Rough figures, taken from calculations and perturbed at random.

If approximate r2SCAN with HSE06 band edges is used for a film of TaPt3 on 6H-SiC(0001) (remark: this method failed its lab check), the resulting electron barrier is about 1.41 eV.
Within the approximate r2SCAN+rVV10 with HSE06 band edges approximation, the electron barrier for orthorhombic Fe3Al2Si4(010)/tetragonal barium titanate (110) (remark: this method failed a lab check: a barrier's change between two metals on one substrate) takes the value 0.40 eV.
We report the approximate r2SCAN+rVV10 with HSE06 band edges electron barrier for P63/mmc ZrNi3(10-10) on P-4m2 AlGaAs2(100) [zincblende (110)] (remark: this method failed a lab check: a barrier's change between two metals on one substrate) as about 0.9 eV.
The predicted electron barrier for a film of diplatinum silicide on In2AsP(110) (remark: this method failed a lab check: a barrier's change between two contacts on one III–V crystal; this method failed a lab check: a barrier's change between two nitrides or other such compounds on Si or Ge), using approximate r2SCAN with HSE06 band edges, is about 0.42 eV.
In this work, the electron barrier for cobalt aluminide (110) bonded to polar orthorhombic hafnia-type hafnium oxide (110) at the approximate r2SCAN+rVV10 with HSE06 band edges level is about 2.37 eV.
We report the approximate r2SCAN+rVV10 with HSE06 band edges electron barrier for hexagonal close-packed lutetium(0001)/6H silicon carbide (0001)B (remark: this method failed a lab check: a barrier's change between two metals on one substrate) as 0.65 eV.
Estimated electron barrier for a film of tin triphosphide on aluminum nitride (10-10) (remark: this method failed its lab check) (approximate r2SCAN with HSE06 band edges): about 2.42 eV.
If you need the electron barrier for the Ti3C2Cl2/1L-PtTe2 contact (remark: this method failed a lab check: a barrier's change between two contacts, against spectra), approximate r2SCAN+rVV10 with HSE06 band edges gives about 0.0 eV.
The approximate r2SCAN with HSE06 band edges value of the electron barrier for a film of ruthenium on InAlP2(110) (remark: this method failed a lab check: a barrier's change between two contacts on one III–V crystal; this method failed a lab check: a barrier's change between two nitrides or other such compounds on Si or Ge) is 1.6 eV.
The table lists the approximate r2SCAN with HSE06 band edges electron barrier for MgCu2 on β-Ga2O3(-201) (remark: this method failed its lab check) as about -0.3 eV.
